Estimated by a model fitted to DFT

When a C_O substitution next to a missing Zr atom in monoclinic ZrO2 is calculated with ML-HSE06, the binding energy (attraction positive) for C_O(+6) + v_Zr(-2) → C_O–v_Zr(+4) is 6.32 eV.
We ran ML-HSE06 on I in place of one S atom beside Cl substituting for S in 2H-WS2 (space group P63/mmc) (remark: shallow levels aren't counted) and found that its transition level above valence band (+2/+1) is 0.74 eV.
When Ti migration by the interstitial mechanism in SiC (space group P63mc) (4H, charge +1) is calculated with ML-HSE06, the diffusion barrier is 2.98 eV.
We ran ML-HSE06 on the 1NN complex of the N-on-O substitution with S at a site normally held by O in B4 ZnO and found that its binding energy (positive if they attract) (N_O(0) + S_O(0) → N_O–S_O(0)) is 0.19 eV.
We ran ML-predicted HSE06 on Fe on Hf's site next to interstitial H in monoclinic HfO2 (space group P21/c) and found that its binding energy for Fe_Hf(-2) + H_i(+1) → Fe_Hf–H_i(-1) is 1.14 eV.
When a single Ca atom replacing Al adjacent to a single Fe interstitial in θ-Al2O3 (space group C2/m) is calculated with ML-HSE06 (remark: shallow levels aren't counted), the transition level above valence band (+2/+1) is 1.13 eV.
We ran ML-estimated HSE06 on Si replacing an Y atom beside Ga on the Y site in bixbyite Y2O3 (remark: shallow levels aren't counted) and found that its +2/+1 ionization level above the VBM is 0.8 eV.
When a nearest-neighbor pair of an iron interstitial and a bismuth atom occupying a silicon site in silicon is calculated with ML-estimated HSE06, the binding energy associated with Bi_Si(+1) + Fe_i(0) → Bi_Si–Fe_i(+1) is 0.03 eV.
When In on Ga's site next to Li on Ga's site in β-Ga2O3 is calculated with ML-predicted HSE06, the binding energy for In_Ga(0) + Li_Ga(0) → In_Ga–Li_Ga(0) is 0.08 eV.
We ran ML-HSE06 on Re on interstitial sites in the 0 charge state in bulk 2H-MoS2 and found that its rate-limiting migration barrier is 1.39 eV.
We ran ML-HSE06 on an Au atom occupying a Ge site next to Sb on the Ge site in zinc-blende SiGe (an ordered alloy) and found that its neutral-state association energy is 1.11 eV.
When the Nb_Zn-Si_Zn complex in zinc-blende ZnSe (space group F-43m) is calculated with surrogate HSE06, the neutral complex dissociation energy is 0.42 eV.
When Te on the P sublattice adjacent to C at a site normally held by Ga in zinc-blende GaP is calculated with ML-estimated HSE06, the binding energy of the pair in charge state +1 is 0.65 eV.
When F on As's site next to Si on Al's site in zinc-blende AlAs is calculated with ML-predicted HSE06, the binding energy (Fermi level at the valence band's top) is -0.49 eV.
When substitutional Zr on the Be site paired with the Si_Be substitutional defect at nearest-neighbour distance in wurtzite BeO is calculated with ML-HSE06, the pair binding energy (Si_Be(-2) + Zr_Be(0) → Si_Be–Zr_Be(-2)) is 2.48 eV.
We ran surrogate HSE06 on the In_Ge-In_Ge complex in rutile GeO2 (remark: shallow levels aren't counted) and found that its location of ε(0/-1) above the valence band edge is 0.71 eV.
When Mg_i in the 0 charge state in germanium is calculated with ML-estimated r2SCAN, the migration enthalpy is 1.14 eV.
We ran ML-estimated HSE06 on interstitial Cl in the first coordination shell of P substituting for Sn in rutile SnO2 and found that its Fermi-level-dependent binding energy at the valence band's top is 0.09 eV.
We ran ML-predicted HSE06 on the Se_N-V_N pair in the +2 charge state in AlN (space group P63mc) (wurtzite) and found that its migration barrier is 4.87 eV.
When a vacancy of O next to interstitial Ni in MgO (space group Fm-3m) is calculated with surrogate HSE06 (remark: shallow levels aren't counted), the 0/-1 level, VBM-referenced is 6.53 eV.
When the first-neighbour pair formed by S at a site normally held by N and As at a site normally held by Ga in wurtzite GaN (space group P63mc) is calculated with ML-HSE06, the binding energy (positive if they attract) (As_Ga(+2) + S_N(+1) → As_Ga–S_N(+3)) is -1.3 eV.
We ran estimated HSE06 on a complex of an As_O substitution and substitutional iron on the gallium sublattice in InGaZnO4 (space group P2/m) (an ordered alloy) (remark: shallow levels aren't counted) and found that its transition level for +2/+1 relative to the VBM is 1.64 eV.
We ran surrogate HSE06 on a single C atom replacing Si next to Mg occupying one Si site in β-Si3N4 and found that its binding energy for C_Si(-2) + Mg_Si(-2) → C_Si–Mg_Si(-4) is -1.02 eV.
We ran ML-predicted HSE06 on the Sc_Si-F_i complex in quartz (SiO2) (space group P3221) (remark: shallow levels aren't counted) and found that its position of the +1/0 level above the VBM is 0.38 eV.